ML-r²SCAN+rVV10 with HSE06 band edges predicts that I-4 Cu2ZnSnS4(100) on P4/nmm LaOBr(001) has a valence band step from LaOBr to Cu2ZnSnS4 of 1.19 eV. ML-r²SCAN+rVV10 with HSE06 band edges predicts that cubic Li3NbO4(110) deposited on tetragonal PbTiO3(210) has a valence band step from PbTiO3 to Li3NbO4 of -1.78 eV. ML-r²SCAN+rVV10 with HSE06 band edges gives rhombohedral Ga2O3(0001) deposited on rhombohedral RbHoS2(0001) (remark: 4f levels left out) a valence band step from RbHoS2 to Ga2O3 of -2.97 eV. ML-r²SCAN+rVV10 with HSE06 band edges predicts that trigonal CaMg2Sb2(10-11) deposited on tetragonal CdZnTe2(100) [zincblende (110)] has a valence band step from CdZnTe2 to CaMg2Sb2 of 0.59 eV. ML-r²SCAN+rVV10 with HSE06 band edges predicts that I41/amd ThSiO4(110) on P63/mmc WSe2(0001) has a valence band step from WSe2 to ThSiO4 of -3.43 eV. ML-r²SCAN+rVV10 with HSE06 band edges gives P4/nmm BaHfN2(001) on Fd-3m Si(100) a valence band step from Si to BaHfN2 of -0.53 eV. ML-r²SCAN+rVV10 with HSE06 band edges gives hexagonal MoSe2(0001) deposited on tetragonal Cu2ZnSnS4(100) a valence band step from Cu2ZnSnS4 to MoSe2 of 0.90 eV. ML-r²SCAN+rVV10 with HSE06 band edges predicts that R3m InGaZnO4(11-20) on R-3c AlF3(01-12) has a valence band step from AlF3 to InGaZnO4 of 4.20 eV. ML-r²SCAN+rVV10 with HSE06 band edges predicts that tetragonal Ba2CaWO6(112) deposited on cubic Cu2O(111) has a valence band step from Cu2O to Ba2CaWO6 of -2.37 eV. ML-r²SCAN+rVV10 with HSE06 band edges predicts that Fm-3m Li2Se(111) on P6322 BaAl2O4(0001) has a valence band step from BaAl2O4 to Li2Se of 2.26 eV. ML-r²SCAN+rVV10 with HSE06 band edges predicts that hexagonal NaO(10-10) deposited on monoclinic Ta2O5(110) has a valence band step from Ta2O5 to NaO of 1.24 eV. ML-r²SCAN+rVV10 with HSE06 band edges gives cubic LiZnP(110) deposited on cubic Cu3TaSe4(110) a valence band step from Cu3TaSe4 to LiZnP of 0.80 eV. ML-r²SCAN+rVV10 with HSE06 band edges predicts that Pnnm RuAs2(101) on Pm-3m SrTiO3(100) has a valence band step from SrTiO3 to RuAs2 of 2.54 eV. ML-r²SCAN+rVV10 with HSE06 band edges predicts that orthorhombic Zn2SnO4(010) [spinel (110)] deposited on rhombohedral Ba3As2O8(01-15), lattice match 2 has a valence band step from Ba3As2O8 to Zn2SnO4 of 1.23 eV. ML-r²SCAN+rVV10 with HSE06 band edges gives tetragonal Ba2ZrO4(001) deposited on orthorhombic BaCu2Se2(100), lattice match 2 a valence band step from BaCu2Se2 to Ba2ZrO4 of -1.83 eV. ML-r²SCAN+rVV10 with HSE06 band edges gives rhombohedral MgAl2Se4(0001) deposited on orthorhombic PbZrO3(001) a valence band step from PbZrO3 to MgAl2Se4 of 0.35 eV. ML-r²SCAN+rVV10 with HSE06 band edges gives orthorhombic LaScO3(001) deposited on tetragonal Li2CN2(213), lattice match 2 a valence band step from Li2CN2 to LaScO3 of -0.72 eV. ML-r²SCAN+rVV10 with HSE06 band edges gives TlAlTe2(110) (I4/mcm) deposited on hexagonal WS2(0001) a valence band step from WS2 to TlAlTe2 of 0.88 eV. ML-r²SCAN+rVV10 with HSE06 band edges predicts that cubic BP(100) deposited on rhombohedral RbTbS2(10-14) (remark: 4f levels left out) has a valence band step from RbTbS2 to BP of 1.66 eV. ML-r²SCAN+rVV10 with HSE06 band edges predicts that orthorhombic RbO(011) deposited on rhombohedral KLaTe2(10-14) has a valence band step from KLaTe2 to RbO of 0.77 eV. ML-r²SCAN+rVV10 with HSE06 band edges predicts that rhombohedral InSe(0001) deposited on tetragonal CuInS2(110) has a valence band step from CuInS2 to InSe of -0.05 eV. ML-r²SCAN+rVV10 with HSE06 band edges predicts that rhombohedral NdAlO3(11-20) deposited on cubic Si(100), lattice match 4 (remark: 4f levels left out) has a valence band step from Si to NdAlO3 of -4.01 eV. ML-r²SCAN+rVV10 with HSE06 band edges gives Pnma Sr2Si(001) on I41/amd ScVO4(100) a valence band step from ScVO4 to Sr2Si of 3.70 eV. ML-r²SCAN+rVV10 with HSE06 band edges gives tetragonal SrZnF4(112) deposited on GdOF(01-12) (R-3m) (remark: 4f levels left out) a valence band step from GdOF to SrZnF4 of -2.39 eV.